Pt (001) on top of β-NaFeO2-type LiGaO2 (100) / ML-r2SCAN+rVV10 / interfacial distance: 2.01 angstrom
cubic antiperovskite Mg3NSb / ML-r2SCAN and r2SCAN+rVV10 / birefringence: 0.001
GeLiNd3S7 (space group #173) / ML-r2SCAN / hole effective mass mh* in the (001) plane: 1.27 m_0
Sr11InP9 (space group Iba2) / ML-r2SCAN+rVV10 / cohesive energy (E_coh): 3.94 eV per atom